A fitted model's guesses (not first-principles results):

compound & space group & case & method & remark & ε(0/1-) − Ev [eV] \\
\hline
CuC2N3 & Cmcm & interstitial H & ML-HSE06 hybrid DFT & further charges may be stable & 2.0 \\